ML-r²SCAN+rVV10 predicts that a-Se49Sb29Te22 (remark: a learned potential made the glass) has an energy of formation of -0.1 eV atom⁻¹. ML-r²SCAN+rVV10 predicts that Cd and Mn on each other's sites in CdMnSe2 (P-4m2) (charge: 0) has a formation energy of a close antisite pair of 0.1 eV. ML-r²SCAN+rVV10 with HSE06 band edges gives the cubic Xe (111)/cubic CdS (111)A interface a band offset VBM(Xe) − VBM(CdS) of -2.4 eV. ML-r²SCAN+rVV10 gives C3Br5I3MnN2 (C2/c) (remark: without LO-TO splitting) a maximum zone-center phonon frequency (no LO-TO splitting) of 1743 cm⁻¹. ML-HSE06 + spin-orbit coupling gives In0.25Ga0.75Sb/Al0.5625Ga0.4375As0.4375Sb0.5625 on InP(001) (remark: this method failed a lab check) a band offset CBM(Al0.5625Ga0.4375As0.4375Sb0.5625) − CBM(In0.25Ga0.75Sb) of 0.3 eV. ML-DFT-r2SCAN predicts that LaNi4In2 (I4/mmm) has an electron-phonon resistivity at 300 K of 27 μΩ cm. ML-DFT-r2SCAN gives the Tc3Si/a-Al2O3 interface (remark: a learned potential made the glass; this method failed a lab check) an effective workfunction Φ_eff of 4.2 eV. ML-DFT-r2SCAN gives HfB2O5 (P3_121) (remark: without LO-TO splitting) a maximum zone-center phonon frequency (no LO-TO splitting) of 1356 cm⁻¹. ML-r²SCAN+rVV10 gives Ca4TiZn2Si2O12 (P-42m) an estimated band gap of 3.7 eV. ML-r²SCAN+U gives the Sr5Bi2OS (001) surface (P4/mmm) a surface energy of 0.4 J m⁻². ML-HSE06 + spin-orbit coupling gives Ga0.375Al0.625N/In0.0625Al0.625Ga0.3125N, (10−10) orientation, at the in-plane lattice constant of Al0.1875Ga0.8125N (remark: this method failed a lab check) a band offset CBM(In0.0625Al0.625Ga0.3125N) − CBM(Al0.625Ga0.375N) of -0.2 eV. ML-DFT-PBEsol predicts that TiPt2 (C2/m) has an electron-phonon resistivity at 300 K of 30 μΩ cm.